# Values estimated by a neural network for real and hypothetical materials (not calculations)

According to ML-DFT (r2SCAN), the Sn$_{3}$Re/amorphous silica interface (remark: a learned potential made the glass) has a work of separation with slabs frozen at the interface geometry of 0.04 J m-2.